Estimates for ideal, clean interfaces

surrogate r2SCAN+rVV10 predicts that a cubic TiIr3 (110)/cubic Mg2Si (111) stack (remark: this method failed a lab check: work of separation) has a separation work of 3.82 J/m2. surrogate r2SCAN+rVV10 gives a hexagonal Nb5N6 (0001)/monoclinic Nb2Se (100) stack a separation work of 1.75 J/m2. surrogate r2SCAN+rVV10 gives a cubic Ni3Si (110)/rhombohedral MnTiO3 (0001) stack (remark: this method failed a lab check: work of separation) a separation work of 2.07 J/m2. surrogate r2SCAN+rVV10 predicts that a cubic RhSi (110)/hexagonal Lu (10-10) stack has a separation work of 3.41 J/m2.